Calculated results with some random noise added

* AlAs in F-43m, P atom at an interstitial site in the -1 charge state, zinc-blende: approximate HSE06 rate-limiting migration barrier (in all three dimensions) 1.1 eV
* α-quartz SiO2, Ge occupying one Si site paired with one K atom in an interstitial position at nearest-neighbour distance: approximate HSE06 binding energy, neutral complex from neutral partners 1.92 eV
* monoclinic ZrO2, nearest-neighbour configuration of the Mg-on-Zr substitution and N on the O sublattice: approximate HSE06 reaction energy gain for Mg_Zr(-2) + N_O(+2) → Mg_Zr–N_O(0) 1.31 eV
* 4H-SiC in P63mc, complex of S on the C sublattice and S on the C sublattice at nearest-neighbour separation: approximate HSE06 (remark: S_C–S_C(+4) may not be converged) +4/+3 thermodynamic level (from VBM) 1.75 eV
* polar orthorhombic HfO2 in Pca21, N on O's site next to Ti on Hf's site: approximate HSE06 charge transition level (+3/+1) below the conduction band minimum 4.32 eV
* beta-Ga2O3 in C2/m, first-neighbour pair formed by the N-on-O substitution and Cl on the O sublattice: approximate HSE06 complex binding energy for total charge +1 0.47 eV
* θ-Al2O3 in C2/m, complex of a Hf atom occupying an Al site and a Si_Al substitution: approximate HSE06 complex binding energy, Hf_Al(-1) + Si_Al(0) → Hf_Al–Si_Al(-1) 2.18 eV
* diamond, substitutional B on the C sublattice next to a C atom at an interstitial site: approximate HSE06 defect-pair binding energy for B_C(-1) + C_i(-1) → B_C–C_i(-2) -0.63 eV